junction between GaAsSb (Sb fraction 0.3125) and GaAsSb (Sb fraction 0.125), pseudomorphic on In0.125Ga0.875Sb(001) | ML-HSE06 + SOC (remark: this method failed a lab check) | hole barrier from the first layer into the second 0.04 eV
junction between β-Al1.25In0.25Ga0.5O3 and β-(Al0.375Ga0.625)2O3, pseudomorphic on β-Ga2O3(010) | an ML model of a dielectric-dependent hybrid + SOC (remark: this method failed a lab check) | hole barrier from the first layer into the second -0.17 eV
amorphous Si80Ta20 oxynitride with 23% N | ML-r²SCAN (remark: a learned potential made the glass) | formation energy -2.39 eV/atom
Hf6Sc3MnGa2Pb in P1, triclinic | ML-r²SCAN | bulk modulus 95 GPa
C26H26O2Br10Cr14 in P-1, triclinic, (01-1) surface | ML-r2SCAN+rVV10 | surface energy 0.13 J/m2
NbSi2(0001) grown on ZrS2(0001) | ML-r2SCAN+rVV10 (remark: this method failed a lab check) | work of separation 1.06 J/m²
TaCo2N2 in P-1 | ML-r²SCAN | bulk modulus 208 GPa
K3AsF6 in P1, triclinic | ML-r²SCAN (remark: without LO-TO splitting) | highest zone-center phonon frequency 527 cm-1
Ba2SnAs2Pt4 in P312 | ML-r²SCAN | bulk modulus 90 GPa
PbSn(BO3)2 in R-3, rhombohedral, (Pb_Sn + Sn_Pb) defect complex, charge: 0 | ML-r²SCAN | energy to exchange two nearby atoms 2.84 eV
Sc7Bi3Pd2 in I4/mmm, tetragonal | ML-r2SCAN+rVV10 | predicted band gap 0.00 eV
Pd2TlIn2 in P-3m1, trigonal | ML-r²SCAN | formation energy -0.42 eV/atom
amorphous Zn78Hf19Sn3 oxide | ML-r²SCAN (remark: a learned potential made the glass) | static dielectric constant 14.8
Al3CuPt4 in C2, monoclinic | ML-r²SCAN | plasma frequency 4.59 eV
WPd3Cu2 in P4/mmm, tetragonal | ML-HSE | predicted band gap 0.00 eV
Bi2InB2 in P6_322, hexagonal | ML-r²SCAN | plasma frequency 5.00 eV